Neural-network predictions for known or invented materials.

We ran ML-r2SCAN+rVV10 on Ba3LaInS6 (Fd-3) and found that its Pugh ratio (K/G) is 2.0.

We ran ML-r2SCAN on ScV2Ga4 (I4/mmm) and found that its FM stabilisation energy against the most favourable competing order is -134 meV per magnetic atom.

We ran ML-r2SCAN on eulytite (bismuth orthosilicate) and found that its average volume per atom is 15 Å³ per atom.

When NaZn4V3O12 (I-42d) is calculated with ML-r2SCAN, the speed of longitudinal sound waves is 6.0 km/s.

When Cr3Co6RuRh2 (P-6) is calculated with ML-r2SCAN, the reflectivity at 550 nm is 65 %.

We ran ML-r2SCAN on InGa3Te2Se12 (P2_1) (evaluated at temperature T = 300 K) and found that its κ-weighted median phonon speed is 1.4 km/s.

When BaLa3Mo6O16 (P-1) is calculated with ML-HSE06, the reflectivity below the band gap is 0.19.

When Zr4Mn3Al (R-3m) is calculated with ML-r2SCAN, the magnetic polarization J is 0.47 T.